Compound & Symmetry & Method & G-modulus [GPa] \\
\hline
Ti10SnGePd12 & P-6m2 & ML-DFT-r2SCAN & 47.1 \\